{"formula": "Sc2VTe4", "sg": "Cm", "xc": "ML-r2SCAN+rVV10", "transverse acoustic velocity [km/s]": 2.4}
{"formula": "Li5AgPd3GeSb2", "sg": "Imm2", "xc": "ML-r2SCAN+rVV10", "D_calc [g/cm^3]": 6.8}
{"formula": "BaCu2InZr2", "sg": "Cmcm", "xc": "ML-r2SCAN", "bulk modulus of elasticity [GPa]": 60}
{"formula": "BaEr2PtO5", "sg": "Pnma", "xc": "ML-r2SCAN shifted to the HSE06 gap", "long-wavelength Δn": 0.06}
{"formula": "Na3BePbF7", "sg": "P-4m2", "xc": "ML-r2SCAN shifted to the HSE06 gap", "optical absorption coefficient for vertical transitions at a wavelength of 589 nm [per μm]": 0}
{"formula": "NbOF3", "sg": "Cmcm", "case": "T = 300 K", "xc": "ML-r2SCAN+rVV10", "lattice thermal conductivity κL for 100 nm grains [W/mK]": 4.1}
{"formula": "Ti4CdBi", "sg": "C2/c", "xc": "ML-r2SCAN", "volume-normalised absorption cross-section of a small spherical particle in water over 700–1350 nm [μm²/μm³]": 4.4}
{"formula": "SrMg2Zn2AsP", "sg": "Amm2", "xc": "ML-r2SCAN", "reflectivity at 650 nm [%]": 39}
{"formula": "CeAcN2Br", "sg": "P21/m", "xc": "ML-r2SCAN+rVV10", "CB1–CB2 separation [eV]": 0.0}
{"formula": "ordered Cd0.25Mg0.75O", "sg": "Pmmm", "xc": "ML-r2SCAN", "estimated aV (lowest direct gap) [eV]": -5.5}
{"formula": "In0.8125Ga0.1875As0.5625P0.4375/AlSb heterostructure on a (110) In0.375Al0.625Sb substrate", "xc": "ML-HSE06 + SOC", "estimated band gap of In0.8125Ga0.1875As0.5625P0.4375 [eV]": 0.18}
{"formula": "BaRhCuZn", "sg": "R3m", "xc": "ML-r2SCAN", "Fermi-level density of states [per eV per atom]": 0.48}
{"formula": "rhombohedral CuAlO2(01-12)/tetragonal LaOBr(001) stack, fit 2", "xc": "ML-r2SCAN+rVV10 with HSE06 band edges", "CBO (CuAlO2 − LaOBr) [eV]": 0.6}
{"formula": "MgGaInS4", "sg": "I-4", "xc": "ML-r2SCAN", "vibrational Helmholtz energy A_vib at 50 K [meV atom⁻¹]": 41}
{"formula": "Ca2ZnSi6Sn3O18", "sg": "P2", "xc": "ML-r2SCAN shifted to the HSE06 gap", "long-wavelength Δn": 0.05}
{"formula": "NaLaO2", "sg": "P4/mmm", "xc": "ML-r2SCAN", "mean atomic volume [Å^3/atom]": 16}
{"formula": "CuCrP2Se6", "sg": "P21/c", "xc": "ML-r2SCAN shifted to the HSE06 gap + SOC", "real refractive index (589 nm)": 3.5}
{"formula": "Y4Zr7Sc28MoRh8", "sg": "P-6m2", "xc": "ML-r2SCAN", "mean atomic volume [Å^3/atom]": 22}
{"formula": "Ba2AsN2", "sg": "C2/m", "xc": "ML-r2SCAN", "D_calc [g/cm^3]": 4.5}
{"formula": "Nb14MoPd", "sg": "Pmm2", "xc": "ML-r2SCAN", "ε2 at 1 eV excluding the intraband (Drude) term": 53}
{"formula": "Ta2Ru3Ge", "sg": "P4/mmm", "xc": "ML-r2SCAN", "transverse acoustic velocity [km/s]": 2.5}
{"formula": "Zr6Nb9V6Sn2", "sg": "P4/m", "xc": "ML-r2SCAN", "Poisson's ratio ν": 0.36}
{"formula": "Zr2Ir3In", "sg": "P4/mmm", "xc": "ML-r2SCAN", "Im(ε) at 633 nm": 19}